Estimates from a network trained on simulations for possibly hypothetical materials (not calculations).

With ML-r2SCAN, we obtain for tin tantalum oxide (SnTa2O6) [P21/m] an average lattice thermal conductivity κ_L at 300 K without isotope scattering (Boltzmann transport equation, r2SCAN) of 2.87 W/mK. With ML-r2SCAN, we obtain for calcium in copper at 850 K a grain boundary segregation free energy of -1.33 eV. With ML-r2SCAN, we obtain for cadmium tin iodide (CdSnI4) [P-3m1] an estimated band gap of 2.11 eV. Calculations on the (010) surface of Nb4Ir3 [P-1] with ML-r2SCAN yield a γ_surf of 2.51 J/m2. Calculations on MoHg6P13Te [P-3] with ML-r²SCAN+rVV10 yield a formation enthalpy of 0.06 eV per atom. With ML-r²SCAN+rVV10, we obtain for the single-layer WSSe (Se side down)/ZrSiS interface a rigid work of separation of 0.30 J/m2. Calculations on amorphous Ge–Sb–Te–S (18 at.% Ge, 28 at.% Sb, 46 at.% Te and 8 at.% S) with ML-r²SCAN+D3 (remark: a learned potential made the glass) yield a ΔE_f of 0.00 eV per atom. With ML-r2SCAN, we obtain for a film of crystalline Hf3AlC4 on amorphous SiO2 (remark: a learned potential made the glass) an unrelaxed work of adhesion of 2.26 J/m2.